Estimated by a model fitted to DFT

surrogate r2SCAN+rVV10 predicts that Imm2 Cu2SnTe3(010) on P4/mbm Ta3B2(100) has an interface separation energy of 2.61 J m⁻².
surrogate r2SCAN+rVV10 predicts that CsF(100) covered by SrCuAs(0001) has an interface separation energy of 0.74 J m⁻².